These calculated values have been blurred a little, so none is exact

garnet Y3Al5O12 [Ia-3d, #230], migration of the vanadium interstitial, q=+4, unpaired electrons: 1; approximate r2SCAN (remark: In r2SCAN a form with the displaced host atom further from the guest, or the host further rearranged, lies up to 0.2 eV below the lowest compact form); E_mig for 3D diffusion 1.05 eV
monoclinic HfO2, nearest-neighbor pair of a N_i interstitial and an extra, interstitial H atom; approximate HSE06 (remark: H_i–N_i can rearrange into a lower defect; N_i can rearrange into a lower defect); binding energy, neutral complex from neutral partners 4.06 eV